According to ML-r2SCAN+rVV10, melt-quenched amorphous Sb₀.₀₄Se₀.₆₁S₀.₃₅ (remark: a learned potential made the glass) has a modulus of elasticity of 11.0 GPa.
According to ML-r2SCAN+rVV10 with HSE06 band edges, post-perovskite CaPtO₃(010) with an orthorhombic Bi₂SiO₅(110) overlayer has a VBM of the film relative to the substrate of -0.72 eV.
According to ML-HSEsol, Ca₅Pb₂GaI₁₆ in Cm, #8 has a predicted electronic band gap of 1.64 eV.
According to ML-r2SCAN+rVV10 with HSE06 band edges, orthorhombic PtGeSe(010) with a β-Mg₂Si(110) overlayer has a VBM of the film relative to the substrate of 0.39 eV.
At the ML model of a dielectric-dependent hybrid+SOC level, a β-Al₀.₇₅In₀.₂₅GaO₃/β-(Al₀.₃₇₅Ga₀.₆₂₅)₂O₃ heterostructure grown on β-Al₁.₂₅Ga₀.₇₅O₃(001) (remark: this method failed a lab check) shows a CBM of the second layer relative to the first layer of 0.31 eV.
According to ML-HSE06, the (100) surface of LuHfSbO6 in P42nm (from the bulk band edges) has an ionization potential (IP) of 8.85 eV.
At the ML-r2SCAN+rVV10 with HSE06 band edges level, Cu(001)/CaWO₄(112) (scheelite type) shows an n-type Schottky barrier height of 1.21 eV.
According to ML-r²SCAN, Ra₂In₃Ga₃O₁₁ in P1, #1 has a formation energy from the elements of -2.12 eV per atom.
According to ML-HSE06, BaCa₂ZnSn₄P₈ in I4̄, #82 has a predicted electronic band gap of 1.60 eV.
According to ML-r²SCAN, LaGa₂Si₂Pd₆ in P3̄, #147 has a predicted electronic band gap of 0.00 eV.
According to ML-r²SCAN, a (011̄1)-oriented surface of Zn₄Cu₃Al₂ in P3̄m1, #164 has a surface formation energy of 1.13 J m-2.
At the ML-r2SCAN+U level, Mn₅SiO₁₂ in Pnna, #52 shows a predicted electronic band gap of 1.22 eV.
At the ML-r²SCAN level, a (010)-oriented surface of Au₃Be in Cmcm, #63 shows a surface formation energy of 0.91 J m-2.
According to ML-HSE06, Hᵢ in CdInPS in R3m, #160 (remark: further charges may be stable) has a (+1/0) CTL above the VBM of 1.57 eV.
According to ML-HSE06, amorphous Si53Ta35Sr12 oxynitride with 40% N (remark: a learned potential made the glass) has a predicted gap with tail states of 3.41 eV.
According to ML-HSE06, Ba₂ZnZr₃O₉ in P4/mmm, #123 has a predicted electronic band gap of 4.30 eV.
At the ML-r2SCAN+rVV10 level, bilayer Au2S (remark: this method failed a lab check) shows a separation work of 0.357 J m-2.
According to ML-r2SCAN and HSE06, BeB₂ON₂ in Cmc2₁, #36 has an ε(0) of 7.8.
At the ML-HSE06 level, the (110) surface of RaSi6ON8 in Imm2 (from the bulk band edges) shows an ionization potential (IP) of 5.77 eV.
According to ML-r²SCAN, amorphous Si60C35Ge5 oxide (remark: a learned potential made the glass) has a static relative permittivity of 3.87.
According to ML-r2SCAN+rVV10, melt-quenched amorphous Si₀.₄₂Ti₀.₃₁Sc₀.₂₇O₁.₈₆₅ (remark: a learned potential made the glass) has a ΔEf of -3.26 eV per atom.
According to ML-r²SCAN, the (71-1) surface of Ga4TiO8 in C2/m (from the bulk band edges) has an ionization potential (IP) of 8.15 eV.
At the ML model of a learned potential level, amorphous As39Ga11Se50 shows a ρ_mass of 4.44 g/cm³.
According to ML-r2SCAN+rVV10, a (001)-oriented surface of K₄LiAsWO₄F₈ in P2₁/m, #11 has an ionization potential (IP) of 6.54 eV.